These calculated values have been blurred a little, so none is exact.

With the approximate r2SCAN functional, the dopant energy at the interface relative to that in bulk Si₀.₅Ge₀.₅ for the Si₀.₅Ge₀.₅/Ge(001) heterojunction with an interfacial Ge or Si atom replaced by P (incorporated dose: 1.55x10^14 at/cm2) (remark: the alloy is an ordered stand-in) works out to about 0.07 eV.
Based on approximate r2SCAN, the dopant energy at the interface relative to that in bulk In₀.₅Al₀.₅As for antimony occupying the arsenic site at the boundary between the In₀.₅Al₀.₅As layer and the underlying In₀.₅Ga₀.₅As(001) (incorporated dose: 1.44x10^14 at/cm2) is estimated at -0.15 eV.
For the segregation energy from bulk Si of substitutional Te on Ge or Si sites at the Si₀.₇₅Ge₀.₂₅/Si(001) interface (incorporated dose: 0.84x10^14 at/cm2) (remark: the alloy is an ordered stand-in), approximate r2SCAN yields about -0.01 eV.
Based on approximate r2SCAN, the dopant energy at the interface relative to that in bulk In₀.₂₅Ga₀.₇₅N for Cd in place of Ga or In at the interface of In0.25Ga0.75N on GaN(0001) (2.85×10¹⁴ per cm²) (remark: a nearly equal site gives another shift) is estimated at 0.04 eV.
Turning to Cu as an interstitial at the interface of In0.5Al0.5P on In0.5Ga0.5P(001) (1.55×10¹⁴ per cm²), the approximate r2SCAN dopant energy at the interface relative to that in bulk In₀.₅Al₀.₅P amounts to about -0.02 eV.
For substitutional Bi on Ge or Si sites at the Si₀.₅Ge₀.₅/Si(111) interface (incorporated dose: 0.65x10^14 at/cm2) (remark: the alloy is an ordered stand-in), the dopant energy at the interface relative to that in bulk Si₀.₅Ge₀.₅ at the approximate r2SCAN level of theory is about 0.02 eV.
With the approximate HSE06 functional, the dopant energy at the interface relative to that in bulk GaN for P in place of N at the interface of In0.25Ga0.75N on GaN(0001) (2.85×10¹⁴ per cm²) works out to -0.39 eV.
We consider Cu_i at the GaP/Si(001) heterointerface (incorporated dose: 0.84x10^14 at/cm2), for which the approximate r2SCAN segregation energy from bulk Si is about 0.0 eV.
In the approximate r2SCAN description of Sn substituting for Al or In at the In₀.₅Al₀.₅As/InP(001) interface (incorporated dose: 0.72x10^14 at/cm2), the dopant energy at the interface relative to that in bulk In₀.₅Al₀.₅As is 0.0 eV.
Note on substitutional B on Ge or Si sites at the Si₀.₅Ge₀.₅/Si(111) interface (incorporated dose: 0.65x10^14 at/cm2) (remark: the alloy is an ordered stand-in): segregation energy from bulk Si with approximate r2SCAN is about -0.26 eV.
In the approximate r2SCAN description of Sn in place of Al, Ga or In at the interface of In0.5Al0.5As on In0.5Ga0.5As(001) (0.72×10¹⁴ per cm²), the dopant energy at the interface relative to that in bulk In₀.₅Al₀.₅As is about -0.1 eV.
Within the approximate r2SCAN approximation, the dopant energy at the interface relative to that in bulk In₀.₂₅Ga₀.₇₅As for Fe substituting for Ga or In at the In₀.₂₅Ga₀.₇₅As/GaAs(001) interface (incorporated dose: 1.56x10^14 at/cm2) takes the value 0.07 eV.
We consider Mn in place of Ga or In at the interface of In0.5Ga0.5As on InP(001) (1.43×10¹⁴ per cm²), for which the approximate r2SCAN dopant energy at the interface relative to that in bulk In₀.₅Ga₀.₅As is about 0.06 eV.
Approximate HSE06 dopant energy at the interface relative to that in bulk In₀.₅Ga₀.₅As for Sc substituting for Ga or In at the In₀.₅Ga₀.₅As/InP(001) interface (incorporated dose: 1.43x10^14 at/cm2): about -0.2 eV.
For Mg substituting for Al or Ga at the Al₀.₅Ga₀.₅As/GaAs(001) interface (incorporated dose: 0.78x10^14 at/cm2), the approximate r2SCAN dopant energy at the interface relative to that in bulk Al₀.₅Ga₀.₅As is about -0.1 eV.
Based on approximate r2SCAN, the dopant energy at the interface relative to that in bulk In₀.₅Ga₀.₅P for tellurium occupying the phosphorus site at the boundary between the In₀.₅Al₀.₅P layer and the underlying In₀.₅Ga₀.₅P(001) (incorporated dose: 1.55x10^14 at/cm2) is estimated at 0.1 eV.
The predicted dopant energy at the interface relative to that in bulk GaAs for O as an interstitial at the interface of GaAs on Ge(110) (1.46×10¹⁴ per cm²), using approximate r2SCAN, is -0.67 eV.
In approximate HSE06, the dopant energy at the interface relative to that in bulk AlN associated with Mg substituting for Al or Ga at the AlN/GaN(0001) interface (incorporated dose: 2.85x10^14 at/cm2) is -0.25 eV.
